Formula  Space group  System  Functional  Remark  Formation energy with the Fermi level at midgap [eV]
triclinic KNa2P3O9  P-1  nitrogen dopant on an oxygen site, growth conditions most conducive to defect formation  ML-r2SCAN with HSE06 band edges  further charges may be stable  0.9
orthorhombic CdZrO3  Pbam  aluminum dopant on a zirconium site, growth conditions most conducive to defect formation  ML-r2SCAN with HSE06 band edges  further charges may be stable  0.9